Neural-network predictions:

| compound | space group | method | result |
|---|---|---|---|
| KMgP3O9 | P-6c2 | ML-r2SCAN | strongest infrared line 1039 cm-1 |
| Li2AgF6 | P21/c | ML-r2SCAN shifted to the HSE06 gap | onset of direct absorption at 1 per μm 2.5 eV |
| Ba2Ca2Ga2CoIr | R3m | ML-r2SCAN+rVV10 | lowest plasmon 9 eV |
| NdAgS2 | P3m1 | ML-r2SCAN | largest longitudinal e 0.6 C/m² |
| Ge2Sc2N5 | Imma | ML-r2SCAN | daylight through a 10 nm film 79 % |
| Sn-ended Zr2SnC(0001)–Hf(0001) interface | - | ML-r2SCAN+rVV10 | spacing 2.5 Å |
| Rb2U3O9 | P-3m1 | ML-r2SCAN | net magnetic moment 0.00 μB per atom |
| CaSn2Bi2 | C2/m | ML-r2SCAN+rVV10 | transverse sound speed 1.4 km/s |
| Fd-3m MgAl2O4(110) on Pm-3m CsPbCl3(110) | - | ML-r2SCAN+rVV10 | interface dipole 0.1 eV |
| La2InSn2Pt | P-1 | ML-r2SCAN+rVV10 | density 8.4 g/cm³ |
| SrCaSc2Cu4Si4 | R3m | ML-r2SCAN | interband ε2 (0.5 eV) 13 |
| Sc3PtAg2 | Cmmm | ML-r2SCAN | sunlight absorbed by an opaque piece 41 % |